Read every value below as a machine-learned estimate of what the stated method would give, not as a calculation or measurement. Some random noise has been added.

Question: For substitutional nitrogen on the Ge site in the interfacial region of AlLaO3/Ge (001) (remark: an idealized interface; a learned potential made the glass), what is the interface segregation energy in ML-estimated DFT-r2SCAN? Answer: about -0.79 eV.
Next is one nitrogen atom in an interstitial position at the interface between CoSi and SiGe (001) (remark: an idealized interface), where ML-estimated DFT-r2SCAN puts the segregation energy per atom (most stable interface position minus a position inside the semiconductor) at about -2.3 eV.
Using ML-estimated DFT-r2SCAN, we find that the interface segregation energy (referenced to the dopant inside the semiconductor, negative if the best interface site attracts it) for the manganese interstitial at the interface that Si (001) forms with CaGe (remark: an idealized interface) is -1.2 eV.
Note on an interstitial aluminum atom at the EuSi2/Si (110) interface (remark: an idealized interface): dopant segregation energy with ML-estimated DFT-r2SCAN is -3.2 eV.
Evaluating the bulk-to-interface transfer energy (dopant energy at the best interface site minus that in the semiconductor) for an interstitial titanium atom at the plane of contact between AuGa and SiGe (001) (remark: an idealized interface) with ML-estimated DFT-r2SCAN gives about -1.73 eV.
The ML-estimated DFT-r2SCAN data give the interfacial segregation energy for an interstitial carbon atom placed at the Y2Au-on-Si (001) interface (remark: an idealized interface) as -2.75 eV.
